Estimated by a model fitted to DFT

We ran estimated HSE06 on F at an interstitial site neighboring vanadium at an interstitial site in bixbyite indium(III) oxide and found that its binding energy (positive means attraction) for neutral pair from neutral constituents is 2.41 eV.
We ran ML-HSE06 on Mg on the C site beside a Be_Si substitution in 3C-SiC (space group F-43m) and found that its binding energy (attraction positive) for Be_Si(-1) + Mg_C(0) → Be_Si–Mg_C(-1) is 2.6 eV.
We ran ML-predicted HSE06 on a nearest-neighbor pair of Ta replacing a Zn atom and Mg substituting for Zn in wurtzite ZnO (space group P63mc) and found that its energy lowering upon pairing, Mg_Zn(0) + Ta_Zn(+3) → Mg_Zn–Ta_Zn(+3) is 0 eV.
We ran estimated HSE06 on Ag on the Ge site paired with interstitial Li in rutile GeO2 (space group P42/mnm) and found that its neutral complex dissociation energy is 3.69 eV.